Task: estimate the ML-hybrid DFT (HSE06) result for CsRb5Mg5I2Cl14 in P4mm.
Answer: estimated minimum direct energy gap 4.75 eV

Task: estimate the ML-r2SCAN+U result for orthorhombic SrV2O6 in C222.
Answer: estimated minimum direct energy gap 3.27 eV

Q: What does ML-hybrid DFT (HSE06) give for triclinic Si8H19BrGaN in P-1?
A: The estimated minimum direct energy gap is 4.34 eV.

Q: What does ML-hybrid DFT (HSE06) give for orthorhombic CdNbO3Cl in Pnma?
A: The estimated minimum direct energy gap is 5.02 eV.

Q: What does ML-hybrid DFT (HSE06) give for orthorhombic Sm3ReO7 in C2221 (remark: 4f levels left out)?
A: The estimated minimum direct energy gap is 1.73 eV.

Q: What does ML-hybrid DFT (HSE06) give for rhombohedral Ba2Be2TiO6 in R-3m?
A: The estimated minimum direct energy gap is 4.01 eV.

Q: What does ML-hybrid DFT (HSE06) give for monoclinic Na2LaUO6 in P21/c?
A: The estimated minimum direct energy gap is 3.57 eV.

Task: estimate the ML-r2SCAN+rVV10 result for tetragonal ScIn4Ga2I9 in I4/m.
Answer: estimated minimum direct energy gap 1.80 eV